| compound | symmetry | case | theory | remark | acceptor ionization energy (0/-) [eV] |
|---|---|---|---|---|---|
| LiCaSiO3(OH) | P21 | N on O's site | ML-DD-RSH-CAM | further charges may be stable | 4.35 |
| CuPIn$_{2}$S$_{4}$ | Fmm2 | vacancy on the P sublattice ($\mathrm{V_{P}}$) | ML-r2SCAN with HSE06 band edges | further charges may be stable | 0.81 |
| Sc$_{3}$Ga$_{3}$As$_{10}$O$_{24}$ | P2$_{1}$ | substitutional Ni on the Sc site ($\mathrm{Ni_{Sc}}$) | ML-HSE06 | further charges may be stable | 0.71 |
| TaRuSb | F$\bar{4}$3m | substitutional S on the Sb site ($\mathrm{S_{Sb}}$) | ML-HSE06 | further charges may be stable | 1.38 |
| PtSi3P2 | P1 | C on P's site | ML-r2SCAN with HSE06 band edges | further charges may be stable | 0.00 |
| ZnAs$_{2}$O$_{4}$ | P2$_{1}$/c | substitutional F on the O site ($\mathrm{F_{O}}$) | ML-r2SCAN+rVV10 with HSE06 band edges | further charges may be stable | 3.53 |
| CdZnSe2 | Pmn21 | Cu on Zn's site | ML-DD-RSH-CAM | further charges may be stable | 1.25 |
| Ag$_{2}$MgSiS$_{4}$ | Pmn2$_{1}$ | vacancy on the Ag sublattice ($\mathrm{V_{Ag}}$) | ML-HSE06 | further charges may be stable | 0.19 |